Machine-learning estimates for materials that may not exist (not calculations)

According to ML-r²SCAN+rVV10, the In (001) [I4/mmm]/KZnF3 (100) [Pm-3m] interface (remark: this method failed a lab check) has an ideal work of separation of 0.5 J/m2. At the ML-r²SCAN+rVV10 level, P-3m1 MgO2H2(0001) on Fm-3m NaF(100) (remark: this method failed a lab check) shows an ideal work of separation of 0.4 J/m2. According to ML-r²SCAN+rVV10, the GeO2 (10-11) [P3121]/BiScO3 (010) [Cc] interface (remark: this method failed a lab check) has an ideal work of separation of 1.9 J/m2. According to ML-r²SCAN+rVV10, the HfSe2 (0001) [P-3m1]/Zr5Te4 (110) [I4/m] interface (remark: this method failed a lab check) has an ideal work of separation of 0.6 J/m2.